According to ML-r2SCAN+rVV10 with HSE06 band edges, monolayer PtTe$_{2}$ contacted by In (001) (remark: this method failed a lab check) has a Schottky barrier to the conduction band of 0.7 eV. According to ML-r2SCAN+rVV10 with HSE06 band edges, monolayer Bi2Te3 on Zn(0001) (remark: this method failed a lab check) has a Schottky barrier to the conduction band of -0.7 eV.